Calculated results with some random noise added

approximate HSE06 hybrid DFT run on wurtzite gallium nitride, Si-C pair (Si_{Ga}–C_{N}) finished: ε(+1/0) − Ev = 0.35 eV
approximate HSE06 hybrid DFT run on diamond cubic silicon (Fd-3m), In-Au pair (In_{Si}–Au_{Si}) finished: ε(0/-1) − Ev = 0.24 eV
approximate HSE06 hybrid DFT run on zinc-blende gallium arsenide (F-43m), Si-Ga pair (Si_{As}–Ga_{As}) finished: Ec − ε(-2/-3) = -0.17 eV
approximate HSE06 hybrid DFT run on zinc-blende ZnTe (F-43m), V_{Te}-mediated Cl_{Te} diffusion, q = +3 (remark: The guest and the vacancy have formal charges of one sign, so they may repel, and be kept together only by the definition; The lowest form's or the saddle's largest moves, in the smaller cell and then in HSE06, add up to over 0.8 Å, so HSE06's value is less sure) finished: migration barrier in all three dimensions = 1.48 eV